Formula; Symmetry; Case; Method; Remark; Result
Sn(100) on Ta-ended Ta2N(0001) (ε-Fe2N structure); -; -; ML-r2SCAN+rVV10; this method failed a lab check; work of separation W_sep 3.42 J/m^2
SiB6CN6(01-15) slab; R3m, no. 160; -; ML-r2SCAN+rVV10; -; VBM depth below vacuum 5.71 eV
LuYCl6; Fdd2, no. 43; -; ML-r2SCAN+rVV10 and HSE06; -; ε_∞ 2.81
crystalline RuTa–amorphous Al2O3 interface, interfacial oxygen 7 nm⁻²; -; -; ML-DFT (r2SCAN); a learned potential made the glass; work per unit area to separate the interface without relaxation 2.11 J/m^2
lithium gallium sulfide (LiGaS2); I-42d, no. 122; -; ML-evGW0; -; predicted bandgap energy 5.09 eV
CdInAsS; R3m, no. 160; Ho_Cd, in the growth that favours it most; ML-r2SCAN+rVV10 with HSE06 band edges; further charges may be stable; defect formation energy at mid-gap 1.11 eV
Si1−xGex (x = 0.90625)/Ge1−xSnx (x = 0.0625) heterojunction grown on Si0.75Ge0.25(001); -; -; ML-HSE06 + spin-orbit coupling; this method failed a lab check; conduction-band edge of Ge0.9375Sn0.0625 above that of Si0.09375Ge0.90625 -0.03 eV
Y4N2Te2S; C2/m; (131) surface, from the bulk band edges; ML-hybrid DFT (HSE06); -; VBM depth below vacuum 4.41 eV
amorphous As8Se64Ge28; -; -; ML-r2SCAN+rVV10; a learned potential made the glass; E-modulus 15.1 GPa
Ta7Sc2Al2(001) slab; C2/m, no. 12; -; ML-DFT (r2SCAN); -; surface energy 2.01 J/m^2
P-3m1 Ag2BaS2(10-11) on F-43m AlAs(110); -; -; ML-r2SCAN+rVV10 with HSE06 band edges; -; valence-band edge of Ag2BaS2 above that of AlAs -0.43 eV
amorphous Si0.58Ca0.34Al0.08O0.914N0.471; -; -; ML-DFT (r2SCAN); a learned potential made the glass; low-frequency dielectric constant 9.4